Machine-learning estimates, not calculations

At the estimated HSE06 level, S on O's site next to interstitial Ni in baddeleyite-type HfO2 shows a complex binding energy, S_O(+2) + Ni_i(+2) → S_O–Ni_i(+4) of -0.3 eV.